K5S3 (space group R-3) by ML-HSE06 → estimated band gap 2.06 eV
Ba2Ca2ZnS5 (space group F-43m) by ML-GW (G0W0 from r2SCAN) → estimated band gap 3.52 eV
Sr7Ge3Pd2 (space group Cmmm) by ML-HSE06 → estimated band gap 0.00 eV
Cs2Zn2InBi2 (space group I4/mmm) by ML-HSE06 → estimated band gap 0.00 eV
CdZnSn2Sb4 (space group I-4) by ML-DD-RSH-CAM with spin-orbit coupling → estimated band gap 0.23 eV
C7H14Cl2N6OS2 (space group P-1) by ML-HSE06 → estimated band gap 3.97 eV
Ca2Si5P8 (space group Cc) by ML-DD-r2SCANH → estimated band gap 1.61 eV
Rb3Cs3Zn4Sn3Se13 (space group P21) by ML-HSE06 → estimated band gap 2.51 eV
CaPt2O6 (space group P-31m) by ML-HSE06 → estimated band gap 0.00 eV
Mn2Ni4Pd9Se16S8 (space group P-1) by ML-GW (G0W0 from r2SCAN) → estimated band gap 0.36 eV
Mg3CdSe3S (space group Pm) by ML-HSE06 → estimated band gap 3.17 eV
Sm2Sc3Tl2GaNi10 (space group P-6c2) by ML-HSE06 (remark: 4f levels left out) → estimated band gap 0.00 eV